Estimates, from a fitted model

# ML-estimated band gap [eV]; ML-estimated melting temperature [K]; ML-estimated atomic volume [Å³]
tetragonal Tl0.8In0.8Ge0.2Se2 (I4/mcm) is 1.80, 896, 28.5
HoCsGeS4 is 3.19, 1346, 27.3
AgInZn2S4 is 2.28, 1424, 21.9
Ni2RbTe6 is 0.32, 990, 29.1
La2HoVO7 is 2.82, 1979, 14.41
Mg(CrO3)2 is 1.42, 1137, 12.87
NaCl0.5F0.5 is 8.73, 1092, 17.35
Al2BaGeSe6 is 2.54, 1220, 26.6